Surrogate-model predictions

Crystal; Symmetry; Case; Functional; Remark; Result
monoclinic HfO2; P21/c; Na on Hf's site next to Si on Hf's site; ML-HSE06; shallow levels aren't counted; charge-state transition level (−3/−4) under the CBM 0.16 eV
diamond cubic silicon; -; pair made of substitutional Sn and a vanadium interstitial; estimated HSE06; shallow levels aren't counted; charge-state transition level (+1/0) under the CBM 0.12 eV